Estimates for ideal, clean interfaces

| compound | theory | remark | W<sub>sep</sub> [J m⁻²] |
|---|---|---|---|
| R-3m SrSn2As2(0001) on R-3m RbDyO2(10-14) | surrogate r2SCAN+rVV10 | this method failed a lab check: work of separation | 0.37 |
| Tl(0001) on YAlO3(010) (orthorhombic perovskite structure) | surrogate r2SCAN+rVV10 | this method failed a lab check: a work of adhesion's change between two substrates | 1.11 |